ML estimates for known or invented materials (not first-principles results)

ML-r2SCAN gives a neutral nitrogen vacancy (V$_{\mathrm{N}}$) in Sr$_{9}$Mg$_{6}$As$_{5}$N$_{5}$ (P$\bar{1}$) (N-rich chemical potentials) an energy of formation of 2.7 eV.

ML-r2SCAN predicts that Ca$_{4}$PtAg$_{3}$ (Pm) has a Drude plasma energy ħΩ_p of 3.9 eV.

ML-r2SCAN predicts that ScSi$_{3}$ (Cmcm) has a ρ(300 K) of 18 μΩ cm.

ML-r2SCAN+rVV10 predicts that a Sc(0001) contact to ML BiOI has a work of separation without relaxation of 1.2 J/m2.

ML-GW (G0W0 from HSE06) predicts that ZrMn3CuTe4 (P-1) has an estimated band-gap energy of 0.9 eV.

ML-r2SCAN predicts that BiCo$_{2}$ (101) (Immm) has a work function Φ of 4.1 eV.

an ML model of a dielectric-dependent hybrid + spin-orbit coupling gives the junction between SrHfO$_{3}$ and BiGa$_{0.5}$In$_{0.5}$O$_{3}$, strained to PrScO$_{3}$ (001) (remark: this method failed a lab check) a valence band offset E$_{v}$(SrHfO$_{3}$) − E$_{v}$(BiGa$_{0.5}$In$_{0.5}$O$_{3}$) of -1.3 eV.

ML-r2SCAN+rVV10 gives a-Si$_{0.64}$Y$_{0.21}$Al$_{0.15}$O$_{x}$N$_{y}$ (N/(N+O) = 0.22) (remark: a learned potential made the glass) a gravimetric density of 3.3 g/cc.